Surrogate-model predictions for real and hypothetical materials (not calculations).

[ML-r2SCAN, from the Fermi surface] Ni2CuGaZn2Ti2 (Pmn21): mean plasma frequency = 2.74 eV
[ML-r²SCAN] Cu3Ir2Y (P6/mmm): plasma frequency = 3.99 eV
[ML-r²SCAN] Ag5Ga19Y10La18 (P-1): plasma frequency = 1.32 eV
[ML-r²SCAN] In5YCa4 (P4/mmm): plasma frequency = 4.94 eV
[ML-r²SCAN] ErAuAl (Pnma): plasma frequency = 3.75 eV
[ML-r²SCAN] Ga4Pd3AgY2 (P-4m2): plasma frequency = 5.11 eV
[ML-r²SCAN] RuMg2La (Cmcm): plasma frequency = 3.25 eV
[ML-r2SCAN+rVV10] Ga9Se2S (Imm2): plasma frequency = 4.18 eV
[ML-r²SCAN] AuGa2Zn3Ta2 (Imm2): plasma frequency = 3.88 eV
[ML-r²SCAN] Pt3CuCoIn2Zn (R-3m): plasma frequency = 4.88 eV
[ML-r²SCAN] LaYGe2 (Pmn21): plasma frequency = 3.04 eV
[ML-r²SCAN] AlZn3La6 (P21/m): plasma frequency = 1.66 eV
[ML-r²SCAN] AlPd2ScSr (I-4m2): plasma frequency = 3.86 eV
[ML-r²SCAN] FeMo4Nb5 (P4/mmm): plasma frequency = 5.55 eV
[ML-r²SCAN] Cu5Pd4Sb (P-1): plasma frequency = 4.96 eV
[ML-r²SCAN] Bi2Hf2Pt5 (P-1): plasma frequency = 3.09 eV